Estimated by a model fitted to DFT

ML-HSE gives S_Ge-Ni_i in germanium (Ge) a binding energy of the complex (isolated defects minus complex) for n-type limit, E_F = E_c of 0.46 eV.